Surrogate-model predictions (not simulated directly).

[ML-r²SCAN+D3] melt-quenched amorphous As50Te21Sb15Si14 (remark: a learned potential made the glass): predicted energy gap excluding band tails = 1.2 eV
[ML-DFT (r2SCAN)] Pb3Co electrode on alumina, with 2 interfacial O atoms per nm² (remark: a learned potential made the glass; this method failed a lab check): effective work function = 4.4 eV
[ML-DFT (r2SCAN)] Te4GaAs (space group Pnma, orthorhombic): modulus of rigidity (G) = 9 GPa
[ML-r²SCAN+rVV10] Sr3CuP2 (space group C2), (10-3) surface: E_surf = 0.7 J/m^2
[ML-DFT (r2SCAN)] CaMnCoP2 (space group I-4m2): incompressibility = 70 GPa
[ML-RPBE] Cu2Si (space group C2/m), (110) surface: chlorine adsorption energy calculated with the RPBE functional = -0.8 eV
[ML-DFT (r2SCAN)] (10-2)-oriented TiO6C2 surface (space group P-1, triclinic): E_surf = 0.4 J/m^2
[ML-RPBE] BaFe2I2 (barium iron iodide) (space group Cmcm, orthorhombic), (100)-oriented surface: hydrogen adsorption energy calculated with the RPBE functional = 0.0 eV